Estimated by a model fitted to DFT

formula	symmetry	system	functional	remark	result
cubic scandium oxide	-	copper-fluorine pair (Cu_i–F_O)	estimated HSE06	shallow levels aren't counted	transition level above valence band (+2/0) 4.52 eV
beta-Ga2O3	C2/m	Ge on Ga's site next to interstitial Cr	ML-predicted HSE06	shallow levels aren't counted	transition level above valence band (+3/+2) 2.41 eV
α-Al2O3	R-3c	Ca on Al's site next to S on O's site	ML-HSE06	-	binding energy (positive if they attract) (Ca_Al(-1) + S_O(0) → Ca_Al–S_O(-1)) 0.15 eV
Cu2O	Pn-3m	Sc on Cu's site next to interstitial Cr	estimated HSE06	-	binding energy (positive if they attract) (Sc_Cu(0) + Cr_i(0) → Sc_Cu–Cr_i(0)) 0.5 eV
Si (silicon)	-	bismuth-aluminum pair (Bi_Si–Al_Si)	ML-estimated HSE06	-	binding energy (positive if they attract) (Al_Si(-1) + Bi_Si(+1) → Al_Si–Bi_Si(0)) 0.67 eV
zinc-blende Si0.5Ge0.5	F-43m	antimony-boron pair (Sb_Ge–B_Si), long-range-ordered alloy	estimated HSE06	-	binding energy (positive if they attract) (B_Si(-1) + Sb_Ge(+1) → B_Si–Sb_Ge(0)) 0.51 eV
rhombohedral lanthanum aluminate	-	vacancy-carbon pair (V_Al–C_La)	ML-estimated HSE06	-	binding energy (positive if they attract) (C_La(-1) + v_Al(-3) → C_La–v_Al(-4)) 0.25 eV
rhombohedral lithium tantalate	-	vacancy-assisted diffusion of substitutional arsenic on oxygen sites, singly negative	ML-predicted r2SCAN	-	migration barrier 3.61 eV
wurtzite ZnO	P63mc	C on O's site next to P on Zn's site	surrogate HSE06	-	binding energy (positive if they attract) (Fermi level at the valence band's top) -1.28 eV
ceria (CeO2)	Fm-3m	Si on O's site next to Ta on Ce's site	estimated HSE06	shallow levels aren't counted	transition level above valence band (0/-1) 2.67 eV
AlAs	F-43m	Ta migration by the interstitial mechanism, zinc-blende, charge -1	ML-HSE06	-	migration barrier 1.73 eV
A-type lanthanum oxide	-	fluorine-indium pair (F_i–In_La)	ML-HSE06	shallow levels aren't counted	transition level above valence band (-1/-3) 4.74 eV
bixbyite indium oxide	Ia-3	scandium-lithium pair (Sc_In–Li_In)	surrogate HSE06	shallow levels aren't counted	transition level above valence band (+2/+1) 0.35 eV
monoclinic zirconia	P2_1/c	lanthanum-arsenic pair (La_Zr–As_O)	surrogate HSE06	shallow levels aren't counted	transition level above valence band (+2/+1) 2.33 eV
β-silicon nitride	P6_3/m	defect pair of a vanadium interstitial and germanium substituting for silicon	ML-predicted HSE06	shallow levels aren't counted	transition level above valence band (-1/-2) 5.15 eV
rutile TiO2	P42/mnm	Hf on Ti's site next to interstitial Cu	ML-HSE06	-	binding energy (positive if they attract) (Hf_Ti(0) + Cu_i(+3) → Hf_Ti–Cu_i(+3)) 0.06 eV
4H-silicon carbide	-	lithium-chlorine pair (Li_i–Cl_C)	ML-estimated HSE06	-	binding energy (positive if they attract) (Cl_C(-1) + Li_i(+1) → Cl_C–Li_i(0)) 1.47 eV
monoclinic hafnium oxide	-	diffusion of interstitial silicon, doubly negative	ML-predicted r2SCAN	-	migration barrier 1.95 eV
rhombohedral yttrium oxyfluoride	-	diffusion of interstitial lanthanum, triply positive	ML-HSE06	-	migration barrier 2.62 eV
AlN (aluminum nitride)	-	diffusion of interstitial titanium, singly positive	ML-HSE06	-	migration barrier 2.16 eV
GaN (gallium nitride)	-	lanthanum-germanium pair (La_Ga–Ge_Ga)	ML-predicted HSE06	-	binding energy (positive if they attract) (Ge_Ga(+1) + La_Ga(0) → Ge_Ga–La_Ga(+1)) 0.11 eV
α-quartz silica	-	iodine-boron pair (I_O–B_Si)	ML-HSE06	-	binding energy (positive if they attract) (between neutral defects) 6.67 eV
rutile tin dioxide	-	molybdenum-potassium pair (Mo_Sn–K_Sn)	estimated HSE06	-	binding energy (positive if they attract) (K_Sn(-2) + Mo_Sn(+2) → K_Sn–Mo_Sn(0)) 2.3 eV
diamond-cubic Ge	Fd-3m	interstitial Li next to interstitial Mn	ML-predicted HSE06	-	binding energy (positive if they attract) (Li_i(+1) + Mn_i(0) → Li_i–Mn_i(+1)) 0.3 eV